Predictions of a model fitted to DFT for possibly hypothetical materials.

HfMo2(110) [Fd-3m] on Sb2Te3(0001) [R-3m] by ML-r2SCAN+rVV10 with HSE06 band edges (remark: this method failed a lab check) => n-type SBH -0.05 eV
Hf5Sn9Pb6O40 in C2, interstitial Sn by ML-r2SCAN with HSE06 band edges (remark: further charges may be stable) => ε(0/+) − Ev 2.45 eV